# Estimates from a network trained on simulations for real and hypothetical materials

Task: estimate the ML-r2SCAN+U result for orthorhombic KCoRuO4 [Imma, no. 74].
Answer: electron m* (∥ c) 7 mₑ

Q: What does ML-r2SCAN give for Mg3SnSeS4 [P4122]?
A: The electron m* (∥ c) is 0.3 mₑ.